Estimated by a model fitted to DFT

Pmc21 ScAlN2(100) [wurtzite (11-20)] on Fd-3m ZnGa2O4(111) / ML-r²SCAN+rVV10 / ideal work of separation: 3.17 J m⁻²
W<sub>2</sub>C(111)/WSi<sub>2</sub>(001) / ML-r²SCAN+rVV10 / ideal work of separation: 4.36 J m⁻²
Al(111) in contact with rock salt-type KBr(110) / ML-r²SCAN+rVV10 (remark: this method failed a lab check: a work of adhesion's change between two substrates) / ideal work of separation: 0.32 J m⁻²
Rh(110)/LaMg<sub>2</sub>(110) / ML-r²SCAN+rVV10 / ideal work of separation: 4.2 J m⁻²